{"formula": "Na₂Sc₄O₇", "sg": "P1̄, no. 2", "xc": "ML-DFT-PBEsol", "static dielectric constant ε_0": 19.2}
{"formula": "melt-quenched amorphous copper-silicon-carbon-nitrogen (14 at.% Cu, 40 at.% Si, 35 at.% C and 11 at.% N, 1.949 g/cm3)", "xc": "ML-DFT-r2SCAN", "remark": "a learned potential made the glass", "static relative permittivity": 10.5}
{"formula": "W2PtSi3", "sg": "Cmmm", "xc": "ML-DFT-r2SCAN", "ΔE_f [eV atom⁻¹]": -0.26}
{"formula": "CuAlS₂", "sg": "I4̄2d, no. 122", "case": "F replacing S", "xc": "ML-DFT-HSE06", "remark": "further charges may be stable", "acceptor level (0/1-) above E_v [eV]": 2.17}
{"formula": "melt-quenched amorphous La₂₂.₉Y₁₅.₆Sr₄.₈O₄₅.₄N₁₁.₄", "xc": "ML-r²SCAN+rVV10", "remark": "a learned potential made the glass", "modulus of elasticity [GPa]": 75}
{"formula": "LaCr₂Fe₄As₁₈", "sg": "Im3̄, no. 204", "xc": "ML-DFT-r2SCAN", "estimated E_g [eV]": 0.00}
{"formula": "bilayer VCr2Te2", "xc": "ML-r²SCAN+rVV10", "remark": "this method failed a lab check", "ideal work of separation [J/m²]": 0.357}
{"formula": "NpN₂ (111)", "sg": "Fm3̄m, no. 225", "xc": "an ML model of the study of adsorption in HSE06+D4 (starting from r²SCAN's structures)", "ΔE_ads(CO) at the HSE06-D4 level [eV]": -1.08}
{"formula": "Lu6WO12", "sg": "R-3", "case": "N on O's site", "xc": "ML-DFT-HSE06", "remark": "further charges may be stable", "donor level (1+/0) above E_v [eV]": 1.38}
{"formula": "Eu₂Mg₃H₁₀", "sg": "I4̄3m, no. 217", "xc": "ML-DFT-r2SCAN", "rigidity modulus [GPa]": 35.6}
{"formula": "FrCs₃B₄Br₁₂", "sg": "P2₁3, no. 198", "xc": "ML-r²SCAN+rVV10", "effective mass of electrons [mₑ]": 2.03}
{"formula": "amorphous Si85Ba15 oxide", "xc": "ML-DFT-r2SCAN", "remark": "a learned potential made the glass", "static relative permittivity": 5.71}
{"formula": "Cs₄HBr₂Cl", "sg": "P2/m, no. 10", "xc": "ML-r²SCAN+rVV10", "effective mass of electrons [mₑ]": 0.71}
{"formula": "melt-quenched amorphous Si₂₆.₉Mg₅.₁Y₄.₄O₅₉.₈N₃.₈", "xc": "ML-DFT-HSE06", "remark": "a learned potential made the glass", "estimated band gap including tail states [eV]": 5.15}
{"formula": "MgCl₂(0001)/Ta₂O₅(100) interface", "xc": "ML-r²SCAN+rVV10 with HSE06 band edges", "valence band offset ΔE_v (positive if lower in Ta₂O₅) [eV]": -0.16}
{"formula": "melt-quenched amorphous lanthanum-silicon-hydrogen (46 at.% La, 39 at.% Si and 15 at.% H, 1.946 g/cm3)", "xc": "ML-DFT-r2SCAN", "remark": "a learned potential made the glass", "static relative permittivity": 18.1}